Surrogate-model predictions

formula	method	remark	work of separation [J/m^2]
rhombohedral Ti₂O₃(011̄2) grown on cubic Na(110)	ML-predicted r2SCAN+rVV10	-	0.62
cubic SrHg(110) grown on cubic CdF₂(110)	ML-predicted r2SCAN+rVV10	this method failed a lab check: work of separation	2.01
Cmmm Ta5B6(010) on Cmmm CdUO4(010)	ML-predicted r2SCAN+rVV10	this method failed a lab check: work of separation	1.65
Fm-3m VN(100) on P63/mmc La(0001)	ML-predicted r2SCAN+rVV10	-	2.05
orthorhombic Ga(111) grown on hexagonal LaCu₂(0001)	ML-predicted r2SCAN+rVV10	-	2.45
Pb(001) on BaF2(111) (fluorite structure)	ML-predicted r2SCAN+rVV10	this method failed a lab check: a work of adhesion's change between two substrates	0.26
Na(110) deposited on PdSi(111)	ML-predicted r2SCAN+rVV10	this method has passed no lab check, and failed one on pairs that react	1.44
cubic Ag(111) grown on trigonal Ba₅Ta₄O₁₅(0001)	ML-predicted r2SCAN+rVV10	this method failed a lab check: work of separation	0.55
cubic Pt(111) grown on orthorhombic Ca₂Si(100)	ML-predicted r2SCAN+rVV10	this method failed a lab check: work of separation	2.75
orthorhombic TiB(101) grown on hexagonal VP(101̄0)	ML-predicted r2SCAN+rVV10	-	3.51
tetragonal SrHCl(001) grown on tetragonal AgInTe₂(001)	ML-predicted r2SCAN+rVV10	-	0.17
cubic Pb(111) grown on tetragonal CuAu(001)	ML-predicted r2SCAN+rVV10	-	2.2
cubic LaRu₂(110) grown on cubic GeTe(110)	ML-predicted r2SCAN+rVV10	this method failed a lab check: work of separation	2.7
hexagonal TiB₂(101̄2) grown on rhombohedral B₆As(0001)	ML-predicted r2SCAN+rVV10	this method failed a lab check: work of separation	3.32
hexagonal Pr(0001) grown on orthorhombic MgGeN₂(100)	ML-predicted r2SCAN+rVV10	this method failed a lab check: work of separation	2.26
cubic Pt(110) grown on hexagonal ZnS(101̄0)	ML-predicted r2SCAN+rVV10	this method failed a lab check: work of separation	1.81
monoclinic CoGe(001) grown on cubic Cu(111)	ML-predicted r2SCAN+rVV10	-	2.86
Cu₃Au(111) deposited on N-terminated Ti₃AlN(001)	ML-predicted r2SCAN+rVV10	this method has passed no lab check, and failed one on pairs that react	2.68
Pm-3m PrHg(111) on Fm-3m Al(100)	ML-predicted r2SCAN+rVV10	-	1.92
cubic DyNiSb(110) grown on cubic ScNiBi(110)	ML-predicted r2SCAN+rVV10	-	2.73
Im-3m Nb(110) on Fm-3m K2SiF6(110)	ML-predicted r2SCAN+rVV10	this method failed a lab check: work of separation	0.47
hexagonal Ti(0001) grown on cubic ScRh₃(110)	ML-predicted r2SCAN+rVV10	-	5.67
cubic TiN(100) grown on cubic PrB₆(111)	ML-predicted r2SCAN+rVV10	-	1.16
Im-3m W(100) on P-1 Ca2V2O7(101)	ML-predicted r2SCAN+rVV10	this method failed a lab check: work of separation	2.09